Estimates for ideal, clean interfaces

We ran ML-r²SCAN+rVV10 on VB (010) [Cmcm] grown on CaSe (100) [Fm-3m] (remark: this method failed a lab check: work of separation) and found that its work of separation is 1.4 J/m². We ran ML-r²SCAN+rVV10 on Pm-3m ScPt3(111) on Pmc21 InGaN2(010) [wurtzite (10-10)] (remark: this method failed a lab check: work of separation) and found that its work of separation is 2.58 J/m².